ML-r²SCAN predicts that Ga2AgSc4 (space group R-3m) has a C_abs/V of a small sphere in water (700–1350 nm) of 6.17 μm²/μm³.

ML-r²SCAN predicts that TiRh3Ir2 (space group P4/mmm) has a log-log slope of magnetic moment versus volume of 8.03.

ML-r2SCAN+rVV10 and r2SCAN gives Ba3Ca3As4P2 (space group P-62m) a hole polaron binding energy of 30 meV.

ML-r2SCAN shifted to the HSE06 gap gives Zn2Mg2As3 (space group C2/m) a birefringence value (Δn) at λ = 589 nm of 0.49.